compound; functional; remark; interfacial work of separation [J m-2]
2L-SnP₂S₆; ML-r2SCAN+rVV10; this method failed a lab check; 0.245
2L-NiTl₂Se₄; ML-r2SCAN+rVV10; this method failed a lab check; 0.378
2L-WCu₂Te₄; ML-r2SCAN+rVV10; this method failed a lab check; 0.338
bilayer CoI2; ML-r2SCAN+rVV10; this method failed a lab check; 0.217
2L-NbRhSe₄; ML-r2SCAN+rVV10; this method failed a lab check; 0.354
2L-Pb₃As₂Te₆; ML-r2SCAN+rVV10; this method failed a lab check; 0.349
2L-InSBr; ML-r2SCAN+rVV10; this method failed a lab check; 0.204
2L-Zr₂Tl₂Se₅; ML-r2SCAN+rVV10; this method failed a lab check; 0.301
2L-SrHBr; ML-r2SCAN+rVV10; this method failed a lab check; 0.320
bilayer Ti2PSe2; ML-r2SCAN+rVV10; this method failed a lab check; 0.374
2L-Mn₂NiSe₄; ML-r2SCAN+rVV10; this method failed a lab check; 0.471
2L-Ta₂Se₃O₁₀; ML-r2SCAN+rVV10; this method failed a lab check; 0.424
2L-SiAs₂Se₆; ML-r2SCAN+rVV10; this method failed a lab check; 0.278
bilayer Hf5P2S4; ML-r2SCAN+rVV10; this method failed a lab check; 0.386
2L-TaNi₂Te₃; ML-r2SCAN+rVV10; this method failed a lab check; 0.354
2L-Na₂TeO₃; ML-r2SCAN+rVV10; this method failed a lab check; 0.327
2L-Cu₂Br(OH)₃; ML-r2SCAN+rVV10; this method failed a lab check; 0.668
2L-Cd₂Tl₂Te₅; ML-r2SCAN+rVV10; this method failed a lab check; 0.337
bilayer Lu3Se4; ML-r2SCAN+rVV10; this method failed a lab check; 0.307
bilayer ThS2Br2; ML-r2SCAN+rVV10; this method failed a lab check; 0.210
2L-SnF₄; ML-r2SCAN+rVV10; this method failed a lab check; 0.472
2L-YGaI; ML-r2SCAN+rVV10; this method failed a lab check; 0.236
2L-Nb₃TeI₇; ML-r2SCAN+rVV10; this method failed a lab check; 0.259
2L-VPt₂Se₃; ML-r2SCAN+rVV10; this method failed a lab check; 0.425
2L-KCd₅Cl₁₁; ML-r2SCAN+rVV10; this method failed a lab check; 0.254
2L-V₂CS₂; ML-r2SCAN+rVV10; this method failed a lab check; 0.401
two-layer HfNBr (bulk space group 59); ML-r2SCAN+rVV10; this method failed a lab check; 0.254
bilayer YAsS4; ML-r2SCAN+rVV10; this method failed a lab check; 0.228
bilayer La2N; ML-r2SCAN+rVV10; this method failed a lab check; 0.399
bilayer ZrTe2; ML-r2SCAN+rVV10; this method failed a lab check; 0.323
bilayer GaSiS; ML-r2SCAN+rVV10; this method failed a lab check; 0.248
2L-MnAsSe₃; ML-r2SCAN+rVV10; this method failed a lab check; 0.287